Within ML-r2SCAN, averaged at 300 K, over all directions, CsScS<sub>2</sub> (space group P6<sub>3</sub>/mmc, no. 194) is found to have a mean hole mass of 0.99 mₑ.

SrAgSbO<sub>3</sub> (space group P2<sub>1</sub>/m, no. 11) was studied in ML-r2SCAN+rVV10, where its hole mass equals 1.77 m_e.

Within ML-r2SCAN, Y<sub>8</sub>Te<sub>3</sub>H<sub>8</sub>Se<sub>4</sub>S (space group P-1, no. 2) is found to have a hole mass of 0.62 m_e.

indium antimonate (space group I4<sub>1</sub>md, no. 109) was studied in ML-r2SCAN, where its hole mass equals 1.83 m_e.

KInSi2O6 (space group C2/c) was studied in ML-r2SCAN, where its hole mass equals 4.8 m_e.

Within ML-r2SCAN, SrZr(BO<sub>3</sub>)<sub>2</sub> (space group P6<sub>3</sub>/m, no. 176) is found to have a hole mass of 2.44 m_e.

Within ML-r2SCAN+rVV10, lanthanum triiodide (space group C2/m, no. 12) is found to have a hole mass of 1.44 m_e.

Within ML-r2SCAN+rVV10, Ho<sub>3</sub>ScAs<sub>2</sub>O<sub>11</sub> (space group P23, no. 195) is found to have a hole mass of 13.8 m_e.

Ca9TeSe2S6 (space group P-3m1) was studied in ML-HSE06 with spin-orbit coupling where it matters, averaged at 300 K, over all directions, where its mean hole mass in HSE06 equals 0.66 mₑ.

Within ML-r2SCAN+rVV10, Sr<sub>12</sub>Mg<sub>3</sub>Zn<sub>3</sub>HgS<sub>19</sub> (space group I-4m2, no. 119) is found to have a hole mass of 1.64 m_e.

Within ML-r2SCAN+U, Sr<sub>2</sub>MnTiO<sub>5</sub> (space group Ima2, no. 46) is found to have a hole mass of 5.6 m_e.

Ge<sub>2</sub>H<sub>5</sub>N<sub>3</sub>S<sub>2</sub> (space group P2<sub>1</sub>, no. 4) was studied in ML-r2SCAN+rVV10, where its hole mass equals 3.18 m_e.

Within ML-r2SCAN+rVV10, CdSb2H4F16 (space group Ccc2) is found to have a hole mass of 16.9 m_e.

Cs<sub>5</sub>SiP<sub>3</sub> (space group Pnma, no. 62) was studied in ML-r2SCAN+rVV10, where its hole mass equals 3.3 m_e.

Within ML-r2SCAN+rVV10, Fr2NbSCl5 (space group I4mm) is found to have a hole mass of 2.83 m_e.

Within ML-r2SCAN+rVV10, Cs2K3AsAuCl10 (space group P-1) is found to have a hole mass of 7.8 m_e.

LuWSbO<sub>6</sub> (space group Ima2, no. 46) was studied in ML-r2SCAN, where its hole mass equals 4.3 m_e.

Ca<sub>2</sub>Bi<sub>2</sub>O<sub>5</sub> (space group Pnma, no. 62) was studied in ML-r2SCAN, where its hole mass equals 1.55 m_e.

Within ML-r2SCAN, PoGeBi4Se2O8 (space group P-1) is found to have a hole mass of 1.29 m_e.

Within ML-r2SCAN, K<sub>3</sub>NaBe<sub>2</sub>BiF<sub>11</sub> (space group Fdd2, no. 43) is found to have a hole mass of 14.6 m_e.

Within ML-r2SCAN+rVV10, K15Al2In3S15 (space group Cc) is found to have a hole mass of 15.5 m_e.

Within ML-r2SCAN+rVV10, C<sub>13</sub>H<sub>14</sub>Cl<sub>2</sub>SiTi (space group P-1, no. 2) is found to have a hole mass of 8.8 m_e.

Sr2Cu(OH)6 (space group P21/c) was studied in ML-r2SCAN, where its hole mass equals 17.1 m_e.

Within ML-r2SCAN+rVV10, Si<sub>2</sub>H<sub>4</sub>I<sub>2</sub>Pt (space group P-1, no. 2) is found to have a hole mass of 1.20 m_e.